Values estimated by a neural network for possibly hypothetical materials (not simulated directly).

| compound | space group | case | method | remark | result |
|---|---|---|---|---|---|
| bilayer of Nb2Te3 | - | - | ML-r2SCAN+rVV10 | this method failed a lab check | work of separation 0.369 J/m² |
| amorphous Si64Al18Zr18 oxide | - | - | ML-r2SCAN with HSE06's shift | a learned potential made the glass; this method failed a lab check | estimated Tauc gap 5.86 eV |
| BiNiTeO6 | P6/mmm | - | ML-r2SCAN+U | - | shear modulus 64 GPa |
| metallic rhodium (Rh) | P6_3/mmc | (10-12) facet | ML-r²SCAN | - | surface energy 2.45 J/m² |
| Al2Ga6Cu8SnAu4 | R-3m | - | ML-r²SCAN | - | resistivity at 300 K 12.0 μΩ cm |
| manganese metal (Mn) | P4_132 | dilute In solute | ML-r²SCAN | - | heat of solution from its element 0.06 eV |
| Ba2NiWF12 | P2_1/c | - | ML-r2SCAN+U+rVV10 | - | estimated band gap 3.59 eV |
| Ba0.5Sr0.5Sn0.5Ti0.5O3/Bi0.5Y0.5ScO3 interface, strained to SrTiO3 (001) | - | - | an ML model of a dielectric-dependent hybrid + SOC | this method failed a lab check | electron barrier from the first layer into the second 0.28 eV |
| a-SiAlLaON (19.8 at.% Si, 13.8 at.% Al, 3.7 at.% La, 56.4 at.% O and 6.3 at.% N) | - | - | ML-r²SCAN | a learned potential made the glass | formation energy -2.86 eV/atom |
| MgS0.25Te0.75/CdTe on MgTe(001) | - | - | ML-HSE06 + SOC | this method failed a lab check | hole barrier from the first layer into the second -0.67 eV |
| NaTmZrSe4 | P2/c | - | ML-HSE | 4f levels left out | estimated band gap 1.75 eV |
| Ti3MoN4 | Pm-3m | - | ML-r²SCAN | - | resistivity at 300 K 32.4 μΩ cm |
| BiScTe3 | R3c | at 300 K | ML-r²SCAN | - | isotopically pure lattice thermal conductivity 1.50 W/(m K) |
| Rb7NpU2Te2S6 | P2_1/m | - | ML-r2SCAN+rVV10 | - | mean electron mass 0.79 electron masses |
| Y15Cu16FeO48 | R3 | (10-14) facet | ML-r²SCAN | - | surface energy 1.40 J/m² |
| CrAl6 | Cmcm | - | ML-r²SCAN | without LO-TO splitting | top optical phonon 442 cm⁻¹ |
| Ba4CrSn3O12 | Im-3m | - | ML-r2SCAN+U | - | bulk modulus 161 GPa |
| CaLa5Te8 | I-4 | - | ML-HSE | - | estimated band gap 0.00 eV |
| amorphous gallium lanthanum tantalum oxide (La/(Ga+La+Ta) = 0.38, Ta/(Ga+La+Ta) = 0.13) | - | - | ML-r2SCAN with HSE06's shift | a learned potential made the glass; this method failed a lab check | estimated Tauc gap 4.87 eV |
| amorphous Ta59Si21Hf20 oxide | - | - | ML-r2SCAN+rVV10 | a learned potential made the glass | density 6.71 g/cm³ |
| WInSb | P4/nmm | - | ML-r²SCAN | - | plasma frequency 2.77 eV |
| Hf5ZnB8 | P-6m2 | (0001) facet | ML-r²SCAN | - | surface energy 2.03 J/m² |
| amorphous Zr73Ba27 oxide | - | - | ML-r2SCAN+rVV10 | a learned potential made the glass | formation energy -3.58 eV/atom |
| ErIn2O4Cl | P4/mmm | Cl on the O site (Cl(O)) | ML-r2SCAN with HSE06 band edges | further charges may be stable; 4f levels left out | transition level above valence band (+1/0) 3.08 eV |